Task: estimate the ML-r2SCAN result for monoclinic Au₄InGe in C2/m, No. 12.
Answer: shear modulus of elasticity 15.7 GPa

Task: estimate the ML-r2SCAN+rVV10 result for K6PuBr5Cl5 in R-3m.
Answer: shear modulus of elasticity 7.5 GPa

Task: estimate the ML-r2SCAN result for hexagonal Cr₆Al₂Pb in P-62m, No. 189.
Answer: shear modulus of elasticity 51 GPa

Q: What does ML-r2SCAN give for wittichenite Cu₃BiS₃?
A: The shear modulus of elasticity is 15.7 GPa.